- Ni3Sn4–AlP (001) interface: ML-r2SCAN with HSE06 band edges (remark: this method failed a lab check) φ_Bn 0.81 eV
- InAlN2 [No. 26], point defect Ni_In: ML-r2SCAN with HSE06 band edges (remark: further charges may be stable) charge-state transition level (+1/0) referenced to the VBM 0.39 eV
- amorphous 83.7ZnO–9.3Y2O3–7P2O5 (mol%): ML-DFT (r2SCAN) (remark: a learned potential made the glass) DC dielectric constant 12.7
- KMgH3 [No. 194], temperature: 300: ML-DFT (r2SCAN) r2SCAN-BTE orientationally averaged lattice thermal conductivity at 300 K in the isotopically pure limit 9.3 W/(m·K)
- ZrO2 (110) [Pca2_1]/Cs2S3 (010) [Cmc2_1]: ML-r2SCAN+rVV10 with HSE06 band edges hole barrier from the film into the substrate -1.97 eV
- SrF2 (110) [Fm-3m]/AgCl (110) [Fm-3m]: ML-r2SCAN+rVV10 with HSE06 band edges hole barrier from the film into the substrate -3.60 eV
- ErAs–6H-SiC (0001) interface: ML-r2SCAN with HSE06 band edges (remark: this method failed a lab check; 4f levels left out) φ_Bn 1.39 eV
- kahlenbergite (KAl11O17), point defect Al_i: ML-r2SCAN+rVV10 with HSE06 band edges (remark: further charges may be stable) charge-state transition level (0/-1) referenced to the VBM 6.53 eV
- La5Ta3Sb3Pd5 [No. 189]: ML-DFT (r2SCAN) predicted E_g 0.00 eV
- TaPd2–ZnS (110) interface: ML-r2SCAN with HSE06 band edges (remark: this method failed a lab check) φ_Bn 1.38 eV
- KCd2Br5 [No. 11]: ML-HSE06+D3 predicted E_g 3.76 eV
- Ge/AlAs0.5P0.5, pseudomorphic on ZnSe0.75Te0.25(110): ML-HSE06 + SOC (remark: this method failed a lab check) electron barrier from the first layer into the second layer 0.10 eV
- Al2Zn2P2SeS (010) [No. 2]: ML-RPBE E_ads(N) from RPBE 1.19 eV
- NaLiNd2P8O24 [No. 15]: ML-DFT (r2SCAN) bulk modulus 57 GPa
- Sn(100) on SrF2(110) (fluorite structure): ML-r2SCAN+rVV10 with HSE06 band edges φ_Bn 3.90 eV
- amorphous Hf71Zr21Ba8 oxide: ML-r2SCAN+rVV10 (remark: a learned potential made the glass) Young modulus 131 GPa